crystal & space group & case & method & remark & result \\
\hline
Ni2CuAsO6 & P1, triclinic & Ni_As–As_Ni double antisite, charge: 0 & ML-r²SCAN+U & - & energy required to interchange two atoms on nearby lattice sites 0.9 eV \\
P2Zn3(SO3)4 & C2/c & - & ML-DFT-r2SCAN & - & conduction-band effective mass 1.2 m₀ \\
MnCoSi/Ge(110) Schottky junction & - & - & ML-r²SCAN with HSE06 band edges & this method failed a lab check & φBn 0.5 eV \\
Sc6BS5(2 0 3) surface & C2/m, monoclinic & - & ML-DFT-r2SCAN & - & work function φ 2.9 eV \\
SiS(0001) surface & R-3m, rhombohedral & from the bulk band edges & ML-DFT-HSE06 & - & ionisation energy 5.1 eV \\
amorphous Y44Ta42Zr14 oxide & - & - & ML-r²SCAN+rVV10 & a learned potential made the glass & formation energy E_f -3.5 eV per atom \\
Pd & Fm-3m & dilute Sn solute & ML-DFT-r2SCAN & - & ΔH_sol (elemental solute reference) -2.0 eV \\
CaCo2Cu10As6 & I-43m & (100) surface & ML-DFT-r2SCAN & - & work function φ 4.5 eV \\
In6S7(101) (P21/m) covered by BaO2H2(10-1) (P21/c) & - & - & ML-r²SCAN+rVV10 & this method failed a lab check & ideal work of separation 0.7 J/m2 \\
Sn & Fd-3m, cubic & isolated Si impurity & ML-DFT-r2SCAN & - & ΔH_sol (elemental solute reference) 0.7 eV \\
Bi3InBa8O2(1 1 0) surface & P1, triclinic & from the bulk band edges & ML-r²SCAN+rVV10 & - & ionisation energy 2.4 eV \\
ZnSnAs2(110) (I-42d) covered by SnSe2(0001) (P-3m1) & - & - & ML-r²SCAN+rVV10 & this method failed a lab check & ideal work of separation 0.3 J/m2 \\